# Machine-learning estimates for materials that may not exist

Calculations on Ba3AmCdO7 in Fm-3m with ML-HSE yield a predicted bandgap energy of 2.4 eV.

With ML-HSE, we obtain for HfZr2In6Ge3O18 in R3m a predicted bandgap energy of 2.6 eV.

Calculations on MgGe3Te4 in Pm-3m with ML-HSE yield a predicted bandgap energy of 0.1 eV.

Calculations on CuSc5Se8 in F-43m with ML-HSE yield a predicted bandgap energy of 1.8 eV.

With ML-GW (G₀W₀@r2SCAN), we obtain for Li3Y6B3Te3O23 in P21/c a predicted bandgap energy of 5.1 eV.

With ML-GW (G₀W₀@r2SCAN), we obtain for Sc2PbSe4 in C2/m a predicted bandgap energy of 1.9 eV.

With ML-HSE, we obtain for CrGa7Si8O28 in P1 a predicted bandgap energy of 4.8 eV.

Calculations on HoNbO3 in Pca21 with ML-G0W0 with spin-orbit coupling (remark: 4f levels left out) yield a predicted bandgap energy of 2.5 eV.

With ML-HSE, we obtain for Mg5P6Si in Immm a predicted bandgap energy of 0.5 eV.

With ML-HSE, we obtain for Y2CuSe4 in Pnma a predicted bandgap energy of 0.0 eV.

With ML-GW (G₀W₀@r2SCAN), we obtain for Ag3CuS2 in R-3m a predicted bandgap energy of 2.4 eV.

With ML-GW (G₀W₀@r2SCAN), we obtain for Ca2MgBiSb in Cmc21 a predicted bandgap energy of 1.4 eV.

Calculations on K5BaAc3Te2S6 in P-1 with ML-HSE yield a predicted bandgap energy of 3.0 eV.

Calculations on Pd2TiO6 in C2/m with ML-HSE yield a predicted bandgap energy of 2.5 eV.

Calculations on Cd2AuGaS4 in I-42m with ML-HSE yield a predicted bandgap energy of 1.5 eV.

Calculations on B2SbP in I-42d with ML-G0W0 with spin-orbit coupling yield a predicted bandgap energy of 1.5 eV.

With ML-HSE, we obtain for RbMnSnTe5 in I-4m2 a predicted bandgap energy of 0.0 eV.

With ML-DD-r2SCANH with spin-orbit coupling, we obtain for Fr2TiAl2SiO8 in P4212 a predicted bandgap energy of 8.0 eV.

With ML-HSE06+D3, we obtain for NaBaMgSbTe in Pnma a predicted bandgap energy of 1.6 eV.

Calculations on SnRhI2Cl3 in P4122 with ML-HSE yield a predicted bandgap energy of 2.1 eV.

Calculations on LiY7Rh16O48 in P31m with ML-HSE yield a predicted bandgap energy of 0.3 eV.

With ML-HSE, we obtain for Li2Co3NbO8 in R-3m a predicted bandgap energy of 3.6 eV.

With ML-HSE, we obtain for Cs10K2Lu4Sb2N22O15 in P21/c a predicted bandgap energy of 3.9 eV.

Calculations on SrCr2O4 in P21/m with ML-HSE yield a predicted bandgap energy of 4.5 eV.

Calculations on Be3TeS2 in Cc with ML-HSE yield a predicted bandgap energy of 3.2 eV.

Calculations on K2Ti(IO3)6 in R-3 with ML-HSE yield a predicted bandgap energy of 4.0 eV.

Calculations on La2VN3 in Immm with ML-HSE yield a predicted bandgap energy of 0.0 eV.

Calculations on Cd16ReSi15Sb32 in P1 with ML-HSE yield a predicted bandgap energy of 0.6 eV.

Calculations on Na3InSe2 in C2/m with ML-HSE yield a predicted bandgap energy of 1.9 eV.

With ML-GW (G₀W₀@HSE06), we obtain for C11H8F7N2O3PS in Pc a predicted bandgap energy of 6.9 eV.

Calculations on RbBiSe2 in R-3m with ML-HSE yield a predicted bandgap energy of 1.7 eV.

With ML-HSE, we obtain for C22H18Br4O4 in C2/m a predicted bandgap energy of 3.3 eV.